Machine-learning estimates for real and hypothetical materials:

With ML-r2SCAN+rVV10, we obtain for Ge14H10N2O4PtSe4 (space group P-1) a bulk modulus of 21 GPa.
Calculations on the cubic CoSi2(111)/tetragonal BaTiO3(100) interface with ML-r2SCAN+rVV10 with HSE06 band edges (remark: this method failed a lab check) yield an electron barrier of 0.1 eV.
With ML-r2SCAN with HSE06's shift, we obtain for amorphous Si74Na20Al6 oxide (remark: a learned potential made the glass; this method failed a lab check) an estimated Tauc gap of 6.6 eV.
Calculations on the (0001) surface of K2PtSe2 (space group R-3m) with ML-r2SCAN+rVV10 yield an ionization energy of 2.1 eV.
With ML-r2SCAN, we obtain for the (001) surface plane of CsPtAs (space group No. 14) a work function of 1.9 eV.
With an ML model of a dielectric-dependent hybrid + spin-orbit coupling, we obtain for the Sr0.5Pb0.5SnO3/SrZrO3 interface (substrate: BaSnO3(001)) (remark: this method failed a lab check) a hole barrier from the first layer into the second of 0.9 eV.
Calculations on the point defect N_Te in LaCuTeS (space group No. 14) with ML-HSE06 (remark: further charges may be stable) yield a transition level above valence band (0/-1) of 0.0 eV.
With ML-r2SCAN, we obtain for ZnNiIr2 (space group P4/mmm) a plasma frequency of 5.9 eV.
Calculations on RbRh4B4 (space group No. 137) with ML-r2SCAN yield a plasma frequency of 3.4 eV.
Calculations on CsYSe2 (space group No. 166) with ML-r2SCAN (remark: without LO-TO splitting) yield a top optical phonon of 199 cm-1.
With ML-HSE06 + spin-orbit coupling, we obtain for Ge/Si0.46875Ge0.40625Sn0.125 on Si0.5Ge0.5(001) (remark: this method failed a lab check) an electron barrier from the first layer into the second of -0.2 eV.
Calculations on the (103) surface plane of Ga2Sn (space group No. 62) with ML-r2SCAN yield a surface energy of 0.4 J/m2.